Estimates, from a fitted model

For each compound: ML-estimated elastic constant C12 [GPa]; ML-estimated thermal conductivity κ [W/mK]; ML-estimated hardness [HV]; ML-estimated average atomic volume [Å³/atom]; ML-estimated polycrystalline bulk modulus [gigapascals]
Mn6Si | 78 8.0 764 12.26 117
MoMnV | 90 26.5 753 13.55 192
Cs7Sn2F15 | 14.5 0.69 130 21.8 25.1
Yb3B2P3S15 | 17.9 1.79 300 21.6 34.3
MnB3 | 120 28.9 2400 7.57 230